## amorphous As21In6Se73
ML-r2SCAN with HSE06's shift results
remark: a learned potential made the glass; this method failed a lab check
predicted optical band gap (Tauc): 1.45 eV

## MnCoF6 (001) surface (space group P-1, No. 2)
ML-r2SCAN+U results
surface energy σ: 0.49 J/m2

## cobalt (0001)–diamond-structured carbon (110) interface
ML-r2SCAN+rVV10 with HSE06 band edges results
n-type Schottky barrier: 4.14 eV

## Cd4Si3 (space group R-3m, No. 166), V(Cd)⁰, cadmium chemical potential at its upper limit
ML-r2SCAN+rVV10 results
defect formation enthalpy ΔH_f: 0.49 eV

## Pd2RhMg3 (space group P4/mmm, No. 123)
ML-PBEsol results
intrinsic resistivity at 300 K: 4.25 uOhm cm

## Ni(111) on TiSi2(001) (C49 structure)
ML-r2SCAN+rVV10 results
remark: this method failed a lab check
separation work: 4.33 J/m2

## P63/mmc Os(0001) on Ibam V6Si5(110)
ML-r2SCAN+rVV10 results
remark: this method failed a lab check
ideal work of separation (W_sep): 5.37 J/m2

## tungsten in platinum at 800 K
ML-r2SCAN results
free energy of solute segregation to grain boundaries: -0.02 eV

## Y2ZrGeSe4 (space group Cmmm)
ML-r2SCAN+rVV10 results
rigidity modulus: 41.8 GPa

## ScPd6Mn2 (space group C2/m)
ML-r2SCAN results
plasma energy ħω_p: 3.40 eV

## PbOHI (space group Pnma, No. 62), C(O)
ML-HSE06 results
remark: further charges may be stable
(+/0) CTL above the VBM: 1.85 eV

## Fe3Cr electrode on a-HfO2
ML-r2SCAN results
remark: a learned potential made the glass
unrelaxed work of separation: 2.58 J/m2

## Mg3Mn2Al3Ga3Ge3As16 (space group Imm2)
ML-r2SCAN results
hole eff. mass: 0.83 m_e

## In0.1875Al0.625Ga0.1875As/AlAs0.875Sb0.125 heterojunction, pseudomorphic on In0.5625Al0.4375P(001)
ML-HSE06+SOC results
remark: this method failed a lab check
valence band discontinuity ΔE_v (positive if higher in In0.1875Al0.625Ga0.1875As): 0.00 eV

## Ag5CsS3 (100) surface (space group Pmma, No. 51)
ML-r2SCAN results
surface energy σ: 0.34 J/m2

## a-Te-Sb-Ge-Se (29 at.% Sb, 15 at.% Ge and 7 at.% Se, balance Te)
ML-r2SCAN+rVV10 results
remark: a learned potential made the glass
density (d): 5.68 g/cm3